These calculated values have been blurred a little, so none is exact

c-In2O3, Mo dopant on an In site (MoIn) by approximate HSE -> transition level above valence band (+3/+2) 1.28 eV
GaAs, defect pair of a Te dopant on an As site and a Si dopant on a Ga site (TeAs–SiGa) by approximate HSE -> binding energy (positive if they attract) (Si_Ga(+1) + Te_As(+1) + 2 e⁻ → Si_Ga–Te_As(0)) -0.08 eV
monoclinic ZrO2 [P2_1/c, monoclinic], vacancy-assisted diffusion of substitutional Sr on Zr sites, charge state -6 by approximate r²SCAN (remark: The guest and the vacancy have formal charges of one sign, so they may repel, and be kept together only by the definition) -> migration barrier (along [0 1 0]) 3.46 eV
CdTe, O_i migration, charge state -2 by approximate HSE (remark: The lowest form's or the saddle's largest moves, in the smaller cell and then in HSE06, add up to over 0.8 Å, so HSE06's value is less sure) -> migration barrier (in all three dimensions) 1.59 eV
Cu2O [Pn-3m], Cl on O's site next to a vacancy of Cu by approximate HSE -> binding energy (positive if they attract) (Cl_O(0) + v_Cu(-1) → Cl_O–v_Cu(-1)) 1.42 eV
diamond cubic Si [Fd-3m], Au on Si's site next to interstitial C by approximate HSE (remark: Au_Si–C_i can rearrange into a lower defect) -> binding energy (positive if they attract) (between neutral defects) 1.46 eV
α-Al2O3 [R-3c, rhombohedral], defect pair of an Al vacancy and a Ca dopant on an Al site (VAl–CaAl) by approximate HSE (remark: Ca_Al–v_Al(+2) can rearrange into a lower defect; the host may rearrange around Ca_Al–v_Al(+2); Ca_Al–v_Al(+1) can rearrange into a lower defect; a lower state of Ca_Al–v_Al(+1) may be missing; Ca_Al–v_Al can rearrange into a lower defect) -> transition level below conduction band (+2/+1) 8.71 eV
m-HfO2, defect pair of an O vacancy and a Hf vacancy (VO–VHf) by approximate HSE -> transition level above valence band (-2/-3) 5.34 eV
ordered Hf0.5Zr0.5O2 [Pc, monoclinic], defect pair of an O vacancy and a F dopant on an O site (VO–FO), alloy in an ordered configuration by approximate HSE -> binding energy (positive if they attract) (F_O(+1) + v_O(0) → F_O–v_O(+1)) -0.05 eV
Ir, vacancy-assisted diffusion of substitutional Nb on Ir sites by approximate r²SCAN -> migration barrier (in all three dimensions) 2.39 eV
C [Fd-3m], B migration by the vacancy mechanism, diamond-cubic, on C's site, paired with a vacancy of C, charge -1, unpaired electrons: 2 by approximate r²SCAN -> migration barrier (in all three dimensions) 4.46 eV
zinc-blende BAs [F-43m, cubic], Br_i migration, charge state +1 by approximate r²SCAN -> migration barrier (in all three dimensions) 1.05 eV
zinc-blende ZnS, defect pair of a Zn vacancy and a Cl dopant on a S site (VZn–ClS) by approximate HSE -> binding energy (positive if they attract) (Cl_S(+1) + v_Zn(-2) → Cl_S–v_Zn(-1)) 1.53 eV
ZnTe, P_i migration, charge state -1 by approximate r²SCAN (remark: The final single points moved r2SCAN's barrier by -0.15 eV, so it depends on the k-points, or on which electronic state a run finds) -> migration barrier (at least along [1 0 -1]) 0.31 eV
GaN, defect pair of a P dopant on a N site and a Cd dopant on a Ga site (PN–CdGa) by approximate HSE (remark: Cd_Ga–P_N(+4) can rearrange into a lower defect; Cd_Ga–P_N(+4) may not be converged; Cd_Ga–P_N can rearrange into a lower defect) -> binding energy (positive if they attract) (Cd_Ga(+1) + P_N(+1) + 2 h⁺ → Cd_Ga–P_N(+4)) 2.67 eV
beta-Ga2O3 [C2/m], Be on Ga's site next to In on Ga's site by approximate HSE -> binding energy (positive if they attract) (Fermi level at the conduction band's bottom) -0.04 eV